# A fitted model's guesses for materials that may not exist (not first-principles results)

ML-r2SCAN+rVV10 shifted to the HSE06 gap predicts that Cs2Li2HfTe4 (space group Cmc21) has a refractive index at 589 nm (along c) of 2.40. ML-r2SCAN+rVV10 predicts that rubidium manganese selenide (Rb2Mn3Se4) (space group Ibam) has a distance to the next conduction band of its spin of 0.00 eV. ML-r2SCAN predicts that Ba7SrZr8O24 (space group I4mm) has a gap slope with pressure of 13 meV/GPa. ML-r2SCAN gives YbAlB4 (space group Cmmm) a lowest plasma frequency of 2.23 eV. ML-r2SCAN predicts that intermetallic Hf3VCo2 (space group P4/mmm) has a unscreened plasma energy of free electrons of 3.14 eV. ML-HSE06 predicts that In3Ga9Cu12Se8S16 (space group P-1) has an estimated least direct gap with spin-orbit coupling of 1.34 eV. ML-r2SCAN gives intermetallic SrLaZr2 (space group P4/mmm) a rms Fermi velocity of 3.41 ×10⁵ m/s. ML-r2SCAN+rVV10 predicts that Li3InSi4Se9 (space group R3m) has a highest longitudinal phonon frequency at gamma of 490 cm-1. ML-r2SCAN predicts that V6WRu5 (space group Cmmm) has a formation energy with spin-orbit coupling of -0.28 eV/atom. ML-r2SCAN+rVV10 shifted to the HSE06 gap gives C16H17ClSn4 (space group P-1) an efficiency of an ideal solar cell 0.5 μm thick by direct absorption of 1.3 %. ML-r2SCAN gives intermetallic Li2Cr3Mo21Au6 (space group R-3m) a sunlight absorbed by an opaque piece of 33.9 %. ML-HSE06 gives Zn2SnGeP4 (space group P-1) an estimated band gap with spin-orbit coupling of 1.74 eV. ML-r2SCAN gives lithium iron hydride (LiFeH2) (space group P4/mmm) a reflectance (633 nm) of 40.9 %. ML-r2SCAN predicts that Mg4P6N12O (space group I-43m) has an estimated gap slope with log volume of -6.11 eV. ML-r2SCAN predicts that nickel aluminum silicide (Ni4AlSi3) (space group Pm) has a rms Fermi velocity of 6.69 ×10⁵ m/s. ML-r2SCAN gives Ba2Pd4Au3 (space group C2/m) a formation energy with spin-orbit coupling of -0.54 eV/atom. ML-r2SCAN+rVV10 predicts that SrGeSb (space group Cmcm) has a rms Fermi velocity of 7.67 ×10⁵ m/s. ML-r2SCAN gives Y3Pt4Ni4 (space group Immm) an absorption of a small sphere in water (400 to 700 nm) of 15.4 μm²/μm³. ML-r2SCAN predicts that Sb2MoO6 (space group P42/mnm) has an electron polaron mass of 1.91 m_e. ML-r2SCAN gives YbPtZn (space group P-6m2) a unscreened plasma energy of free electrons of 4.01 eV. ML-r2SCAN gives SbNi5P2 (space group Immm) an interband ε2 (0.75 eV) of 48.1. ML-r2SCAN shifted to the HSE06 gap predicts that calcium cobalt tungsten nitride (CaCo2WN4) (space group Pmn21) has a refractive index at 589 nm (along c) of 2.99. ML-r2SCAN gives intermetallic Y7Mg5 (space group Cm) an elastic constant (C33) of 77 GPa. ML-r2SCAN predicts that NaBi3O4I2 (space group Amm2) has an elastic constant (C11) of 99 GPa. ML-r2SCAN predicts that intermetallic La2MgPd2 (space group Immm) has a lowest plasma frequency of 3.18 eV. ML-r2SCAN gives Ba6GaBi2B4O13 (space group P-4) a wavelength (dip in reflectance) of 530 nm. ML-r2SCAN gives scandium selenide (Sc5Se3) (space group P63/mcm) a vibrational free energy (50 K) of 31.6 meV/atom. ML-r2SCAN predicts that nickel aluminum silicide (Ni8AlSi2) (space group R-3c) has an absorption of a small sphere in water (400 to 700 nm) of 21.8 μm²/μm³. ML-r2SCAN+rVV10 gives C10H14Br2N2O2Pd (space group P-1) a distance to the next conduction band of 0.14 eV. ML-r2SCAN+rVV10 gives ZnAg2SbSe4 (space group I222) a states at Fermi level with spin-orbit coupling of 0.374 per eV per atom. ML-r2SCAN shifted to the HSE06 gap gives CsB3Ge2O9 (space group P63/mmc) an onset of direct absorption at 10 per μm of 7.39 eV. ML-r2SCAN gives Ca2Al2ZnGa5Ru3 (space group I4mm) a resistivity times mean free path along best axis of 15.9 ×10⁻¹⁶ Ω m².